formula, symmetry, case, method, remark, result
Rb2PbO2, P-1, -, ML-HSE06 hybrid DFT, -, estimated energy band gap 2.77 eV
junction between Hg0.125Zn0.5Mg0.375S0.375Se0.625 and GaAs1−xPx (x = 0.25) (substrate: GaAs(001)), -, -, ML-HSE06 + spin-orbit coupling, this method failed a lab check, electron barrier from the first layer into the second layer 0.21 eV
copper (100) contact to monolayer titanium trisulfide, -, -, ML-r²SCAN+rVV10 with HSE06 band edges, this method failed a lab check, electron Schottky barrier 0.20 eV
Ba4In9AsPd13, No. 157, "neutral Pd vacancy (VPd), Pd-rich conditions", ML-r2SCAN meta-GGA, -, formation energy E_f 0.66 eV